All values below are estimates from a machine-learned model of what the named method would give, not calculations or measurements. Some random noise has been added.

This section concerns a complex of the C-on-W substitution and an adsorbed B atom at nearest-neighbour separation in monolayer WS2 (remark: all defects neutral), whose pair binding energy in estimated HSE06 is 5.9 eV.
Based on estimated HSE06, the defect-defect binding energy for InGaAs2 (P-4m2) with one H atom in an interstitial position sitting right next to one Y atom in place of a host In atom (remark: all defects neutral) is estimated at 0.8 eV.
The estimated HSE06 defect-pair binding energy (all species neutral, positive for attraction) for substitutional F on the O site and a single F atom replacing O side by side in quartz-type GeO2 is 0.5 eV.
Method: estimated HSE06; property: pairwise binding energy; structure: a defect pair in zinc-blende ZnTe with interstitial Cr next to Ta occupying one Zn site (remark: all defects neutral); value: 2.14 eV.
For monolayer MoSe2 with the Na adatom sitting right next to the Ni-on-Mo substitution, the estimated HSE06 binding energy (neutral pair relative to its separate neutral parts, positive if bound) is 1.8 eV.
